{"compound": "Ti9C4O2", "space_group": "P-3c1", "method": "ML-r2SCAN", "shear modulus [GPa]": 118}
{"compound": "Mg2SnO4 (magnesium orthostannate)", "space_group": "Pbam", "method": "ML-r2SCANh", "remark": "without LO-TO splitting", "highest zone-center phonon [cm⁻¹]": 691}
{"compound": "In0.0625Al0.4375Ga0.5N/ZnO on ZnO(0001)", "method": "ML-HSE06 + spin-orbit coupling", "remark": "this method failed a lab check", "hole barrier from the first layer into the second [eV]": -0.2}
{"compound": "AlN (aluminium nitride)", "space_group": "P63mc", "system": "point defect V_N", "method": "ML-DD-RSH-CAM", "remark": "further charges may be stable", "transition level above valence band (0/-1) [eV]": 5.5}
{"compound": "ScPd on Si(001), with segregated Se", "method": "ML-r2SCAN", "interface energy [J/m²]": 0.1}
{"compound": "a-Ta-Al-Zr-O (cation ratio Ta:Al:Zr = 55:32:13)", "method": "ML-r2SCAN+rVV10", "remark": "a learned potential made the glass", "Young's modulus [GPa]": 107}
{"compound": "Ti7Te12 (titanium telluride)", "space_group": "I41/a", "method": "ML-r2SCAN+rVV10", "estimated band gap [eV]": 0.0}
{"compound": "Zr-Al compound Zr7Al8", "space_group": "P4/mmm", "method": "ML-r2SCAN", "formation energy [eV per atom]": -0.5}